At the ML-r2SCAN shifted to the HSE06 gap level, NaMg2AlS4 (I-42m) shows a n⊥c (λ = 589 nm) of 2.03.
According to ML-r2SCAN+U shifted to the HSE06 gap, Tl2SnFeF6 (R-3) has a n⊥c (λ = 589 nm) of 1.98.
According to ML-r2SCAN+U shifted to the HSE06 gap, Ca2NbMoO6 (R3) has a n⊥c (λ = 589 nm) of 2.56.
At the ML-r2SCAN+rVV10 shifted to the HSE06 gap level, AgSc2AsTe2 (I-4m2) shows a n⊥c (λ = 589 nm) of 4.19.
At the ML-r2SCAN shifted to the HSE06 gap level, BaBe2(VO4)2 (P-3m1) shows a n⊥c (λ = 589 nm) of 1.97.
According to ML-r2SCAN+rVV10 shifted to the HSE06 gap, Rb13Ge6As2Au11 (P-4m2) has a n⊥c (λ = 589 nm) of 3.64.
According to ML-r2SCAN shifted to the HSE06 gap with spin–orbit coupling, AsTeAt (P3m1) has a n⊥c (λ = 589 nm) of 4.81.
According to ML-r2SCAN+rVV10 shifted to the HSE06 gap, LiNa2VSe4 (I-42m) has a n⊥c (λ = 589 nm) of 3.10.
According to ML-r2SCAN+rVV10 shifted to the HSE06 gap, potassium hexabromohafnate (R-3) has a n⊥c (λ = 589 nm) of 1.93.
According to ML-r2SCAN+rVV10 shifted to the HSE06 gap, NiTc2O8 (P-3m1) has a n⊥c (λ = 589 nm) of 2.23.
At the ML-r2SCAN+U shifted to the HSE06 gap level, CaNiPt3O8 (R-3m) shows a n⊥c (λ = 589 nm) of 2.42.
According to ML-r2SCAN shifted to the HSE06 gap, MgZn2N2 (P-3m1) has a n⊥c (λ = 589 nm) of 2.74.
According to ML-r2SCAN+rVV10 shifted to the HSE06 gap, K2CoGeS4 (I-42m) has a n⊥c (λ = 589 nm) of 2.17.
According to ML-r2SCAN+rVV10 shifted to the HSE06 gap, LaNa3Cl6 (R-3) has a n⊥c (λ = 589 nm) of 1.64.
According to ML-r2SCAN shifted to the HSE06 gap, CaZn3CrPbF14 (R-3) has a n⊥c (λ = 589 nm) of 1.55.
According to ML-r2SCAN shifted to the HSE06 gap with spin–orbit coupling, Bi4Te3Se3 (R3m) has a n⊥c (λ = 589 nm) of 5.31.
According to ML-r2SCAN shifted to the HSE06 gap with spin–orbit coupling, TlSrHS (R-3m) has a n⊥c (λ = 589 nm) of 2.87.
According to ML-r2SCAN shifted to the HSE06 gap, Ba4La2Pt3Nb2O18 (R-3m) has a n⊥c (λ = 589 nm) of 2.35.
According to ML-r2SCAN+rVV10 shifted to the HSE06 gap, Ca5Re4Tc6O40 (P-62m) has a n⊥c (λ = 589 nm) of 2.06.
At the ML-r2SCAN+U shifted to the HSE06 gap level, PrAcCr2O8 (I-4m2) shows a n⊥c (λ = 589 nm) of 2.08.
At the ML-r2SCAN+U shifted to the HSE06 gap level, TiTaNbO6 (P42nm) shows a n⊥c (λ = 589 nm) of 2.36.
According to ML-r2SCAN shifted to the HSE06 gap, (NH4)2SiF6 (I4/m) has a n⊥c (λ = 589 nm) of 1.41.
At the ML-r2SCAN shifted to the HSE06 gap level, magnesium tin nitride (I41/amd) shows a n⊥c (λ = 589 nm) of 2.55.
At the ML-r2SCAN shifted to the HSE06 gap with spin–orbit coupling level, RaPb2(SeO3)2F2 (R-3m) shows a n⊥c (λ = 589 nm) of 2.08.